Rough figures, taken from calculations and perturbed at random

tantalum [Im-3m], vacancy-mediated magnesium diffusion on the tantalum sublattice, bcc by approximate r²SCAN → ΔE_m for 3D migration 0.87 eV
ordered In0.5Ga0.5As [P-4m2], vacancy-mediated phosphorus diffusion on the arsenic sublattice, ordered zinc-blende, q = +1 by approximate HSE06 → migration energy barrier E_m parallel to the (0 0 1) plane 2.56 eV
hafnium oxide [P21/c], interstitial manganese diffusion, monoclinic, q = +3, unpaired electrons: 4 by approximate r²SCAN → migration energy barrier E_m parallel to the (1 0 0) plane 2.78 eV
BAs [F-43m], Co migration by the interstitial mechanism, zinc-blende, charge +1, unpaired electrons: 2 by approximate r²SCAN → ΔE_m for 3D migration 2.12 eV